Estimates for ideal, clean interfaces

surrogate r2SCAN+rVV10 run on Fm-3m Pb(110) on P3221 SiO2(01-11) (remark: this method failed a lab check: work of separation) finished: work of separation = 0.66 J/m²
surrogate r2SCAN+rVV10 run on cubic Li2AgSb(110)/cubic RbCl(110) junction finished: work of separation = 0.57 J/m²
surrogate r2SCAN+rVV10 run on P63/mmc Ti3AlC2(0001) on P63/mmc Ta2AlC(0001) finished: work of separation = 5.54 J/m²
surrogate r2SCAN+rVV10 run on tetragonal Hf2Si(211)/cubic ScPd3(100) junction finished: work of separation = 3.91 J/m²
surrogate r2SCAN+rVV10 run on Pm-3m TiRu(111) on P-6m2 NbN(10-11) finished: work of separation = 4.39 J/m²
surrogate r2SCAN+rVV10 run on tetragonal TiAl3(112)/cubic SiGe(110) junction (remark: this method failed a lab check: work of separation) finished: work of separation = 2.42 J/m²
surrogate r2SCAN+rVV10 run on Fm-3m PtIn2(110) on P-3m1 SnS2(0001) (remark: this method failed a lab check: work of separation) finished: work of separation = 0.63 J/m²
surrogate r2SCAN+rVV10 run on Fm-3m Au(100) on Cmcm Hf3AlN(010) finished: work of separation = 4.3 J/m²
surrogate r2SCAN+rVV10 run on cubic NdMg2(100)/orthorhombic AlGaN2(010) [wurtzite (10-10)] junction (remark: this method failed a lab check: work of separation) finished: work of separation = 2.38 J/m²
surrogate r2SCAN+rVV10 run on cubic ErAs(100)/rhombohedral CdCN2(11-20) junction (remark: this method failed a lab check: work of separation) finished: work of separation = 0.9 J/m²
surrogate r2SCAN+rVV10 run on cubic Nb(110)/cubic TiNiSn(100) junction (remark: this method failed a lab check: work of separation) finished: work of separation = 3.35 J/m²
surrogate r2SCAN+rVV10 run on cubic NbN(100)/cubic SrSe(100) junction (remark: this method failed a lab check: work of separation) finished: work of separation = 0.72 J/m²